{"compound": "amorphous Si69Ca23B8 oxynitride with 42% N", "method": "ML-r2SCAN with HSE06's shift", "remark": "a learned potential made the glass; this method failed a lab check", "predicted band gap energy by the Tauc method [eV]": 5.24}
{"compound": "a-(La₂O₃)₀.₇₅₄(HfO₂)₀.₂₄₆", "method": "ML-r2SCAN with HSE06's shift", "remark": "a learned potential made the glass; this method failed a lab check", "predicted band gap energy by the Tauc method [eV]": 5.00}
{"compound": "Cl1 Lu1 Te3 Ti1", "space_group": "#12", "method": "ML-DD-r2SCANH with spin-orbit coupling", "predicted energy band gap [eV]": 0.59}
{"compound": "4H-SiC–a-Ta₀.₈Zr₀.₂O₂.₄ interface", "method": "ML-r2SCAN with hybrid band edges", "remark": "a learned potential made the glass; this method failed a lab check", "electron barrier height [eV]": 0.34}